Estimates, from a fitted model

Table. ML-estimated thermal conductivity [W/(m K)].
Mg2Ge0.7Si0.3: 3.88
Cd3Si2S6: 1.38
IrInSb: 14.8
SrGa2Se4 (strontium selenogallate) [P-3m1, #164]: 1.44
BaPtS3: 1.84
ScYbO3: 4.31
Ca2Si12As7: 4.38
AlSe (aluminum monoselenide): 14.3